Estimates, from a fitted model

For each compound: ML-estimated volume per atom [Å³ per atom]; ML-estimated Debye θ [K]; ML-estimated enthalpy of formation from the elements [eV per atom]
Lu7Se2Pd2: 23.7 196 -1.06
Rb4CoMoC8Cl3O8: 19.42 241 -1.23
SrFe6Te2O7: 14.38 331 -1.52
KNiW3S3N3: 16.35 271 -0.61
Sr2MgTe0.94W0.06O6: 12.35 500 -2.67
KLi2Ga2B3O9: 11.33 460 -2.51
Eu0.8Sr0.2H6C6N4 (C2/c, #15): 11.60 290 -0.18
Ba2CeSiN: 28.2 209 -0.87
Ba3GeCl2O4: 21.3 258 -2.84
Sc5In3O12: 12.32 543 -3.18
GdV2FeO8: 13.25 413 -2.60
Rb3As5WO12: 17.78 237 -1.75
EuFeSbO: 19.83 249 -1.61
LiNaSnF6: 12.79 340 -2.94
SmMnSe2O8: 13.72 335 -1.85
Na6ZnO4: 13.80 441 -1.58
LuBe13: 9.35 885 -0.18
CeNi5Rh (Pnma, #62): 13.63 358 -0.35
Mn2V2Se7: 20.7 211 -0.75
SrRh3As2: 17.66 309 -0.74
C6SBr5: 20.7 154 0.11
NiPC2O9: 14.40 372 -1.52
Tb2Br3: 30.4 178 -1.82
Sr13Si6Sn8As22: 26.8 247 -0.73
Rb2Nb15S19: 19.46 310 -1.22
Rb4STe3O11: 18.66 210 -1.68
Cs2KFeF6: 18.56 256 -2.93
Ba4NaDy2B8Br3O18: 14.82 333 -2.98
EuGa3Ni2: 16.68 295 -0.56
MgAl2H12C2O14: 8.66 516 -1.68
CaAlSnH: 20.8 334 -0.44
Dy3FO12S4: 14.91 330 -2.50